CaZrO3/K0.5Na0.5Ta0.25Nb0.75O3 interface on SrTiO3(001) | an ML model of a dielectric-dependent hybrid+SOC (remark: this method failed a lab check) | ΔEc (K0.5Na0.5Ta0.25Nb0.75O3 relative to CaZrO3): -2.72 eV
La0.5Y0.5GaO3/BiScO3 on LSAT(001) | an ML model of a dielectric-dependent hybrid+SOC (remark: this method failed a lab check) | ΔEc (BiScO3 relative to La0.5Y0.5GaO3): -1.34 eV
KNbO3/KNb0.75Sb0.25O3 interface on KTaO3(001) | an ML model of a dielectric-dependent hybrid+SOC (remark: this method failed a lab check) | ΔEc (KNb0.75Sb0.25O3 relative to KNbO3): 0.09 eV
β-Al0.5In0.25Ga1.25O3/β-AlIn0.5Ga0.5O3 interface on β-Al0.75In0.25GaO3(001) | an ML model of a dielectric-dependent hybrid+SOC (remark: this method failed a lab check) | ΔEc (β-AlIn0.5Ga0.5O3 relative to β-Al0.5In0.25Ga1.25O3): -0.07 eV
β-Al1.5In0.5O3/β-Al1.25In0.25Ga0.5O3 interface on β-Al1.5Ga0.5O3(−201) | an ML model of a dielectric-dependent hybrid+SOC (remark: this method failed a lab check) | ΔEc (β-Al1.25In0.25Ga0.5O3 relative to β-Al1.5In0.5O3): -0.17 eV
SrZrO3/SrZr0.5Hf0.5O3 interface on SrZr0.5Hf0.5O3(001) | an ML model of a dielectric-dependent hybrid+SOC (remark: this method failed a lab check) | ΔEc (SrZr0.5Hf0.5O3 relative to SrZrO3): 0.21 eV
SrGeO3/CaHf0.5Ti0.5O3 interface on SrTiO3(001) | an ML model of a dielectric-dependent hybrid+SOC (remark: this method failed a lab check) | ΔEc (CaHf0.5Ti0.5O3 relative to SrGeO3): 2.59 eV
β-In0.5Ga1.5O3/β-AlIn0.5Ga0.5O3 interface on β-In0.25Ga1.75O3(010) | an ML model of a dielectric-dependent hybrid+SOC (remark: this method failed a lab check) | ΔEc (β-AlIn0.5Ga0.5O3 relative to β-In0.5Ga1.5O3): 0.53 eV
Ca0.5Pb0.5Zr0.75Sn0.25O3/SrHfO3 interface on LaScO3(001) | an ML model of a dielectric-dependent hybrid+SOC (remark: this method failed a lab check) | ΔEc (SrHfO3 relative to Ca0.5Pb0.5Zr0.75Sn0.25O3): 0.55 eV
β-Al0.75Ga1.25O3/β-Al0.5In0.25Ga1.25O3 interface on β-Al1.25Ga0.75O3(010) | an ML model of a dielectric-dependent hybrid+SOC (remark: this method failed a lab check) | ΔEc (β-Al0.5In0.25Ga1.25O3 relative to β-Al0.75Ga1.25O3): -0.65 eV
NaTa0.75Nb0.25O3/BaZrO3 on Ba0.5Pb0.5Hf0.75Sn0.25O3(001) | an ML model of a dielectric-dependent hybrid+SOC (remark: this method failed a lab check) | ΔEc (BaZrO3 relative to NaTa0.75Nb0.25O3): 1.40 eV
NaNbO3/PbTiO3 on NdGaO3(001) | an ML model of a dielectric-dependent hybrid+SOC (remark: this method failed a lab check) | ΔEc (PbTiO3 relative to NaNbO3): 0.20 eV